## Au(001) on MoSi-ended Mo3Si(001) (A15 structure)
ML-r²SCAN+rVV10 results
remark: this method failed a lab check
work of separation: 3.12 J/m^2

## Pd(111) coating on tetragonal zirconia-type HfO2(001)
ML-r²SCAN+rVV10 results
remark: this method failed a lab check
work of separation: 1.23 J/m^2

## Ta(110) coating on Nb2O5(110)
ML-r²SCAN+rVV10 results
remark: this method failed a lab check
work of separation: 2.66 J/m^2

## Mo(110) coating on YAlO3(010)
ML-r²SCAN+rVV10 results
remark: this method failed a lab check
work of separation: 2.57 J/m^2

## Re(0001) coating on La2O3(0001)
ML-r²SCAN+rVV10 results
remark: this method failed a lab check
work of separation: 1.34 J/m^2

## Bi(0001) coating on W2B(101)
ML-r²SCAN+rVV10 results
remark: this method failed a lab check
work of separation: 2.03 J/m^2

## Pd(111) coating on Ta-terminated tungsten carbide-type TaN(0001)
ML-r²SCAN+rVV10 results
remark: this method failed a lab check
work of separation: 5.81 J/m^2

## Au(001) coating on LaScO3(010)
ML-r²SCAN+rVV10 results
remark: this method failed a lab check
work of separation: 1.13 J/m^2

## Ga(010) coating on Si-terminated Mo3Si(110)
ML-r²SCAN+rVV10 results
remark: this method failed a lab check
work of separation: 2.51 J/m^2

## Na(110) coating on C-terminated Ti3AlC(001)
ML-r²SCAN+rVV10 results
remark: this method failed a lab check
work of separation: 1.10 J/m^2

## Li(110) coating on Mo2C(101)
ML-r²SCAN+rVV10 results
remark: this method failed a lab check
work of separation: 2.43 J/m^2

## NiAl(110) coating on MgWO4(010)
ML-r²SCAN+rVV10 results
remark: this method failed a lab check
work of separation: 0.62 J/m^2

## Bi(0001) on Pd2Si(11−21) (Fe2P structure)
ML-r²SCAN+rVV10 results
remark: this method failed a lab check
work of separation: 1.12 J/m^2

## Nb(110) coating on CeO2(111)
ML-r²SCAN+rVV10 results
remark: this method failed a lab check
work of separation: 2.73 J/m^2

## Cu(111) on NiGe(210) (MnP structure)
ML-r²SCAN+rVV10 results
remark: this method failed a lab check
work of separation: 2.58 J/m^2

## Pb(111) coating on α-silicon nitride-type Si3N4(10−10)
ML-r²SCAN+rVV10 results
remark: this method failed a lab check
work of separation: 1.18 J/m^2

## CuAu(101) on NaCl(001) (rock salt structure)
ML-r²SCAN+rVV10 results
remark: this method failed a lab check
work of separation: 0.41 J/m^2

## CuZn(110) coating on TiC(001)
ML-r²SCAN+rVV10 results
remark: this method failed a lab check
work of separation: 2.17 J/m^2

## Y(0001) coating on Pd2Si(11−21)
ML-r²SCAN+rVV10 results
remark: this method failed a lab check
work of separation: 3.39 J/m^2

## La(001) coating on W-terminated W2B(001)
ML-r²SCAN+rVV10 results
remark: this method failed a lab check
work of separation: 3.02 J/m^2

## Os(0001) coating on WB(112)
ML-r²SCAN+rVV10 results
remark: this method failed a lab check
work of separation: 5.07 J/m^2

## Cr(110) coating on IrO2(100)
ML-r²SCAN+rVV10 results
remark: this method failed a lab check
work of separation: 4.65 J/m^2

## Mo(110) coating on TaC(001)
ML-r²SCAN+rVV10 results
remark: this method failed a lab check
work of separation: 3.85 J/m^2

## Co(0001) on Mo2C(111) (ζ-Fe2N structure)
ML-r²SCAN+rVV10 results
remark: this method failed a lab check
work of separation: 3.70 J/m^2